Read every value below as a machine-learned estimate of what the stated method would give, not as a calculation or measurement. Some random noise has been added.

For a system consisting of a complex of the Ni_i defect and one Ag atom in an interstitial position at nearest-neighbour separation in θ-Al2O3 (remark: all defects neutral), the ML-HSE06 defect-pair binding energy is 0.8 eV.
The ML-HSE06 prediction for the pair dissociation energy (energy needed to split the neutral pair into isolated neutral defects) of the Au_W substitutional defect with As substituting for Se as its nearest neighbour in monolayer WSe2 is 1.2 eV.
Evaluating the binding energy (separated minus paired, all defects neutral) for bixbyite Sc2O3 with the Cr interstitial sitting right next to the Cd_Sc substitutional defect with ML-HSE06 gives 4.3 eV.
For the pairing energy (isolated neutral defects minus neutral pair, positive if bound) for a defect pair in BN (F-43m) with the Cl_i defect next to La occupying one B site, the ML-HSE06 value is 1.5 eV.
Estimated binding energy for HfZrO4 (Pc) containing interstitial Cr and an interstitial N atom as nearest neighbours (remark: all defects neutral) (ML-HSE06): 5.5 eV.
Checked the ML-HSE06 neutral-pair binding energy (positive when the pair is more stable than its separate neutral parts) for θ-Al2O3 with the Bi-on-O substitution sitting right next to C substituting for O and got 1.4 eV.
The entry for a single Nb atom replacing Mo in the first coordination shell of the Se monovacancy in monolayer MoSe2 records the ML-HSE06 binding energy (energy released when two neutral defects form a neutral pair) as 1.6 eV.
The ML-HSE06 defect-defect binding energy for Si substituting for O with interstitial Au as its nearest neighbour in rutile GeO2 (remark: all defects neutral) is 2.54 eV.
[ML-HSE06] The neutral complex binding energy for a complex of the Cu_i defect and a single Te atom replacing O at nearest-neighbour separation in Cu2O is about 0.34 eV.
If you need the pair binding strength (energy by which the neutral pair lies below its separate neutral constituents) for Cl occupying one Sb site and an extra N atom between lattice sites in adjacent positions in the zinc-blende GaSb lattice, ML-HSE06 gives about 1.4 eV.
Next is the nearest-neighbour pair of a vacancy left by a missing O atom and substitutional Si on the Zn site in InGaZnO4 (P2/m), where ML-HSE06 puts the association energy (energy released on pairing, with all species neutral) at -0.5 eV.
Within ML-HSE06, the defect-pair binding energy (all species neutral, positive for attraction) for a defect pair in ZnTe (F-43m) with Zr occupying one Zn site next to one Mo atom in an interstitial position comes to about 1.6 eV.
The entry for the 1NN complex of an extra O atom between lattice sites with substitutional La on the Cu site in Cu2O (remark: all defects neutral) records the ML-HSE06 defect-pair binding energy as 2.5 eV.
ML-HSE06 | the first-neighbour pair formed by P at a site normally held by N and the Sc_i defect in bulk hexagonal BN | pair binding energy (energy of the isolated neutral defects minus that of the neutral pair) | 1.2 eV
The ML-HSE06 prediction for the pair binding energy (energy of the isolated neutral defects minus that of the neutral pair) of the nearest-neighbour pair of the O_i defect and C at a site normally held by O in TiO2 (I41/amd) is about 2.82 eV.
For P occupying one Se site next to an adsorbed N atom in monolayer WSe2 (remark: all defects neutral), the defect-defect binding energy at the ML-HSE06 level of theory is 1.2 eV.
In this work, the binding energy (separated minus paired, all defects neutral) for a complex of the Ta interstitial and one Mg atom in place of a host Sn atom at nearest-neighbour separation in SnO2 (P42/mnm) at the ML-HSE06 level is about 5.5 eV.
Using ML-HSE06, we find that the pairwise binding energy for zinc-blende AlAs containing the S_As substitutional defect and Be occupying one Al site as nearest neighbours (remark: all defects neutral) is 2.4 eV.
